Surrogate-model predictions

gallium mononitride, migration of the O interstitial, q = -2 / ML-estimated DFT-r2SCAN / migration barrier 1.71 eV
tin(IV) oxide (P42/mnm), migration of the Cr interstitial, rutile, q = +4 / ML-DFT-r2SCAN / migration barrier 1.24 eV
carborundum (F-43m), migration of the W interstitial, 3C, q = +4 / ML-predicted DFT-HSE06 / migration barrier 3.12 eV
magnesium monoxide, migration of the Te interstitial, q = +6 / ML-DFT-HSE06 / migration barrier 4.41 eV
red copper oxide (Pn-3m), migration of the W interstitial, cuprite, q = +6 / estimated DFT-r2SCAN / migration barrier 1.56 eV
tantalum(IV) carbide (Fm-3m), V_Ta-mediated Si_Ta diffusion, rock-salt / ML-predicted DFT-r2SCAN / migration barrier 4.53 eV
SiO2 (P3221), Sc migration by the interstitial mechanism, α-quartz, charge +3 / ML-estimated DFT-HSE06 / migration barrier 0.46 eV
InGaAs2 (P-4m2), W migration by the interstitial mechanism, ordered zinc-blende, charge +2 / ML-estimated DFT-HSE06 / migration barrier 1.04 eV
scandium sesquioxide (Ia-3), migration of the Br interstitial, bixbyite, q = -1 / ML-DFT-HSE06 / migration barrier 1.58 eV
zirconium(IV) oxide (P42/nmc), migration of the Si interstitial, tetragonal, q = 0 / ML-estimated DFT-r2SCAN / migration barrier 1.32 eV
cadmium(II) telluride, V_Cd-mediated La_Cd diffusion, q = -1 / ML-predicted DFT-r2SCAN / migration barrier 1.44 eV
Si (Fd-3m), Cd migration by the vacancy mechanism, diamond-cubic, on Si's site, paired with a vacancy of Si, charge 0 / surrogate DFT-r2SCAN / migration barrier 1.68 eV